Machine-learning estimates, not calculations

compound & system & method & result \\
\hline
monoclinic HfO2 & first-neighbour pair formed by Nb substituting for Hf and Ta occupying one Hf site & ML-estimated HSE06 & complex binding energy with E_F at mid-gap -0.15 eV \\
alpha-GaN & single Ga interstitial with a single Na interstitial as its nearest neighbour & ML-predicted HSE06 & reaction energy gain for Ga_i(+1) + Na_i(+1) + 2 e⁻ → Ga_i–Na_i(0) 0.32 eV \\